ML estimates for known or invented materials (not simulated directly).

Formula & Space group & Case & Theory & Remark & Result \\
\hline
double perovskite Sr$_{2}$InTaO$_{6}$ & - & V$_\text{O}^{0}$, under oxygen-rich conditions & ML-r²SCAN & - & E$_{form}$ 5.25 eV \\
InP/Hg$_{0.25}$Zn$_{0.75}$Te interface, (001) orientation, at the in-plane lattice constant of In$_{0.375}$Al$_{0.625}$As & - & - & ML-HSE06 + SOC & this method failed a lab check & hole barrier from InP into Hg$_{0.25}$Zn$_{0.75}$Te -0.83 eV \\
Dy2CaO2Se2 & P-4m2 & - & ML-r²SCAN & - & ε$_{s}$ 16.5 \\
AuBe on top of amorphous HfO$_{2}$, with 4.5 O/nm² at the interface & - & - & ML-r²SCAN & a learned potential made the glass; this method failed a lab check & effective workfunction Φ$_{eff}$ 4.18 eV \\